# Learned estimates of DFT results for materials that may not exist (not simulated directly)

BaZr<sub>4</sub>Se<sub>8</sub> (Cmmm)
functional: ML-r2SCAN+rVV10
K<sub>0</sub>: 40.9 GPa

LiNiGa5 (P4/mmm)
functional: ML-r²SCAN
K<sub>0</sub>: 78 GPa

Al<sub>5</sub>Ru<sub>6</sub>As (Immm)
functional: ML-r²SCAN
K<sub>0</sub>: 225 GPa

ordered Al<sub>1.5</sub>In<sub>1.5</sub>Rh (Cmcm)
functional: ML-r²SCAN
K<sub>0</sub>: 103 GPa